Read every value below as a machine-learned estimate of what the stated method would give, not as a calculation or measurement. Some random noise has been added.

Density functional theory with ML-predicted HSE06 puts the pairwise binding energy for an interstitial Ni atom directly beside F occupying one Ge site in germanium (remark: all defects neutral) at about 2.0 eV.
Turning to the Al2Ge2V complex in silicon, the ML-predicted HSE06 total binding energy (neutral cluster relative to all its separate neutral parts, positive if bound) amounts to 3.9 eV.
Applied to C at an interstitial site with substitutional Be as its nearest neighbour in Si (Fd-3m), ML-predicted HSE06 gives the neutral-state binding energy as 2.36 eV.
The defect-defect binding energy that ML-predicted HSE06 assigns to the Ni interstitial taken up by a vacancy left by a missing Ge atom in SiGe, ordered as zinc blende (the real alloy is random) (remark: all defects neutral) is 3.24 eV.
In the case of the vacancy-centred Sn2TeV cluster in Ge (Fd-3m), the vacancy-dopant cluster binding energy (amount by which the neutral cluster lies below all its isolated neutral parts) from ML-predicted HSE06 is 3.16 eV.
ML-predicted HSE06 binding energy (cost of moving the two defects far apart, all species neutral) for Pd on the Ge sublattice paired with the Co_Si substitutional defect at nearest-neighbour distance in SiGe, ordered as zinc blende (the real alloy is random): 0.02 eV.
With ML-predicted HSE06, the attachment energy (one extra neutral interstitial joining a neutral cluster, positive if bound) for the N2V complex in Ge after capturing an interstitial Ti atom is 4.3 eV.
With exchange and correlation described by ML-predicted HSE06, the binding energy (drop in energy from two distant neutral defects to one neutral pair) for the 1NN complex of Ga occupying one Si site with the Nb_i defect in silicon is 1.4 eV.
Our ML-predicted HSE06 estimate of the capture energy (drop in energy on adding one neutral interstitial to the neutral cluster) for a monovacancy with three As substituted in its first shell in Si with Mo at an interstitial site attached is 2.36 eV.
System: a single Zn atom replacing Ge next to Fe on a host lattice site in Ge; functional: ML-predicted HSE06; binding energy (neutral pair relative to its separate neutral parts, positive if bound): 0.3 eV.
Note that the ML-predicted HSE06 full dissociation energy (cost of separating the cluster into a vacancy and individual dopants, all neutral) for a dopant-vacancy complex of composition NBe3V in silicon is 6.5 eV.
The ML-predicted HSE06 number for the pair stabilization energy (energy saved by combining two neutral defects into a neutral complex) of Ba occupying one Ge site paired with a single W atom replacing Ge at nearest-neighbour distance in SiGe (F-43m) is about 1.0 eV.
